A fitted model's guesses for known or invented materials

Calculations on a-Si0.71Al0.29O1.006N0.566 with ML-r2SCAN+rVV10 (remark: a learned potential made the glass) yield a mean coordination of the cations of 4.07.
With ML-r2SCAN+rVV10, we obtain for amorphous 24.5B2O3·19.4Al2O3·34.5GeO2·21.6SiO2 (remark: a learned potential made the glass) a mean coordination of the cations of 3.77.
Calculations on a-Al0.5Si0.5O0.683N0.711 with ML-r2SCAN+rVV10 (remark: a learned potential made the glass) yield a mean coordination of the cations of 4.15.
With ML-r2SCAN+rVV10, we obtain for amorphous Ti58Ta23Ba19 oxide (remark: a learned potential made the glass) a mean coordination of the cations of 6.20.
With ML-r2SCAN+rVV10, we obtain for amorphous 56Al2O3·44Lu2O3 (remark: a learned potential made the glass) a mean coordination of the cations of 5.16.
With ML-r2SCAN+rVV10, we obtain for amorphous 67HfO2·33ZnO (remark: a learned potential made the glass) a mean coordination of the cations of 5.72.
Calculations on amorphous 40TiO2·31GeO2·29HfO2 with ML-r2SCAN+rVV10 (remark: a learned potential made the glass) yield a mean coordination of the cations of 5.37.
With ML-r2SCAN+rVV10, we obtain for amorphous 60.1ZnO·21.7In2O3·18.2Ga2O3 (remark: a learned potential made the glass) a mean coordination of the cations of 4.70.
With ML-r2SCAN+rVV10, we obtain for amorphous Si48Al32P20 oxynitride with 43% N (remark: a learned potential made the glass) a mean coordination of the cations of 4.08.
With ML-r2SCAN+rVV10, we obtain for amorphous 53Al2O3·47Ta2O5 (remark: a learned potential made the glass) a mean coordination of the cations of 5.07.
With ML-r2SCAN+rVV10, we obtain for amorphous 33.8B2O3·46.2SiO2·20Y2O3 (remark: a learned potential made the glass) a mean coordination of the cations of 4.32.
With ML-r2SCAN+rVV10, we obtain for amorphous 62.1SiO2·22.8B2O3·15.2Al2O3 (remark: a learned potential made the glass) a mean coordination of the cations of 3.70.
Calculations on amorphous P80Ga16Au4 oxide with ML-r2SCAN+rVV10 (remark: a learned potential made the glass) yield a mean coordination of the cations of 4.18.
Calculations on amorphous Zr59Co41 oxynitride with 30% N with ML-r2SCAN+rVV10 (remark: a learned potential made the glass) yield a mean coordination of the cations of 5.53.
Calculations on amorphous 44.6TiO2·20.5Al2O3·34.9ZrO2 with ML-r2SCAN+rVV10 (remark: a learned potential made the glass) yield a mean coordination of the cations of 5.60.
With ML-r2SCAN+rVV10, we obtain for amorphous Ge73Te27 oxide (remark: a learned potential made the glass) a mean coordination of the cations of 4.14.
With ML-r2SCAN+rVV10, we obtain for amorphous 42.7Bi2O3·38.7HfO2·18.5La2O3 (remark: a learned potential made the glass) a mean coordination of the cations of 5.61.
Calculations on amorphous 79.5ZrO2·20.5Ta2O5 with ML-r2SCAN+rVV10 (remark: a learned potential made the glass) yield a mean coordination of the cations of 6.34.
With ML-r2SCAN+rVV10, we obtain for amorphous Co42Si38Ti20 oxide (remark: a learned potential made the glass) a mean coordination of the cations of 4.45.
Calculations on amorphous 69.4ZnO·22.8SnO2·3.6In2O3·4.1SiO2 with ML-r2SCAN+rVV10 (remark: a learned potential made the glass) yield a mean coordination of the cations of 4.71.
Calculations on amorphous 59.8HfO2·37.1SiO2·3.1La2O3 with ML-r2SCAN+rVV10 (remark: a learned potential made the glass) yield a mean coordination of the cations of 5.46.
Calculations on amorphous 55BaO·35SiO2·10TiO2 with ML-r2SCAN+rVV10 (remark: a learned potential made the glass) yield a mean coordination of the cations of 5.91.
With ML-r2SCAN+rVV10, we obtain for amorphous 50.6SiO2·23.5Li2O·25.9BaO (remark: a learned potential made the glass) a mean coordination of the cations of 4.79.
With ML-r2SCAN+rVV10, we obtain for amorphous 40.2La2O3·42.5HfO2·17.3Al2O3 (remark: a learned potential made the glass) a mean coordination of the cations of 6.13.